# Estimates from a network trained on simulations for materials that may not exist

ZrO2 in P21/c, (11-1) surface, from the bulk band edges by ML-HSE06 => ionization potential (IP) 7.80 eV
(11-2)-oriented Ga2InRu surface in P21/c, from the bulk band edges by ML-r2SCAN => ionization potential (IP) 4.53 eV
LiO in P21/c, (001) surface, from the bulk band edges by ML-HSE06 => ionization potential (IP) 5.14 eV
(100)-oriented Ag2CdS2SiTe2 surface in Fmm2, from the bulk band edges by ML-r2SCAN => ionization potential (IP) 5.15 eV
(0001)-oriented CdO2Sr surface in R-3m, from the bulk band edges by ML-HSE06 => ionization potential (IP) 5.62 eV
MgMnScO4 in P212121, (001) surface, from the bulk band edges by ML-r²SCAN+U => ionization potential (IP) 5.46 eV
(011)-oriented AsF7Ru surface in Pnma, from the bulk band edges by ML-HSE06 => ionization potential (IP) 9.04 eV
(01-12)-oriented Ba3Nb2O9Sr surface in P-3m1, from the bulk band edges by ML-HSE06 => ionization potential (IP) 6.00 eV
(100)-oriented Al2O13Zr5 surface in P2/m, from the bulk band edges by ML-HSE06 => ionization potential (IP) 7.97 eV
(10-11)-oriented H3MgNa surface in R-3m, from the bulk band edges by ML-r2SCAN => ionization potential (IP) 4.81 eV
GdAuSb in F-43m, (100) surface, from the bulk band edges by ML-r2SCAN => ionization potential (IP) 4.19 eV
Hf3Ti2GeO12 in I41/a, (114) surface, from the bulk band edges by ML-r2SCAN => ionization potential (IP) 7.69 eV
Li6SnF12 in P-1, (1-30) surface, from the bulk band edges by ML-HSE06 => ionization potential (IP) 10.61 eV
ZrPtGe in C2221, (011) surface, from the bulk band edges by ML-r2SCAN => ionization potential (IP) 4.44 eV
(11-2)-oriented Ga8Nb7O32P surface in Cm, from the bulk band edges by ML-r2SCAN => ionization potential (IP) 7.85 eV
(110)-oriented K2CdCr2S8·2H2O surface in P-1, from the bulk band edges by ML-HSE06 => ionization potential (IP) 5.94 eV
CsRbBi2 in P21, (021) surface, from the bulk band edges by ML-HSE06 => ionization potential (IP) 2.48 eV
Ra4ZrO6 in R-3c, (10-11) surface, from the bulk band edges by ML-HSE06 => ionization potential (IP) 3.91 eV
K3Mo2Br9 in P63/mmc, (11-23) surface, from the bulk band edges by ML-HSE06 => ionization potential (IP) 6.37 eV
(001)-oriented CaO6V2 surface in P21/c, from the bulk band edges by ML-HSE06 => ionization potential (IP) 8.59 eV
NaSnO(PO4) in C2/c, (101) surface, from the bulk band edges by ML-HSE06 => ionization potential (IP) 8.32 eV
KCuVOF5 in Cc, (110) surface, from the bulk band edges by ML-r²SCAN+U => ionization potential (IP) 5.71 eV
(11-20)-oriented MgTe5Zn4 surface in R3m, from the bulk band edges by ML-r²SCAN+rVV10 => ionization potential (IP) 5.45 eV
(-212)-oriented BaF6Mo surface in P-1, from the bulk band edges by ML-HSE06 => ionization potential (IP) 7.19 eV
BaNdCuO2(BO3) in P4bm, (111) surface, from the bulk band edges by ML-r2SCAN (remark: 4f levels left out) => ionization potential (IP) 4.77 eV
(01-12)-oriented AsInSe2Zn2 surface in P3m1, from the bulk band edges by ML-r²SCAN+rVV10 => ionization potential (IP) 5.31 eV
(100)-oriented Ga2O7Si2 surface in C2/m, from the bulk band edges by ML-HSE06 => ionization potential (IP) 9.80 eV
(001)-oriented KLi3O4Ti surface in P21/c, from the bulk band edges by ML-HSE06 => ionization potential (IP) 6.28 eV
phoenicochroite (CrO5Pb2), (110) surface plane, from the bulk band edges by ML-HSE06 => ionization potential (IP) 5.99 eV
(110)-oriented Ba2MgO6W surface in Fm-3m, from the bulk band edges by ML-HSE06 => ionization potential (IP) 6.96 eV
(100)-oriented CuF6NiPd surface in Ama2, from the bulk band edges by ML-HSE06 => ionization potential (IP) 8.31 eV
YScN2 in R-3m, (21-34) surface, from the bulk band edges by ML-r2SCAN => ionization potential (IP) 3.21 eV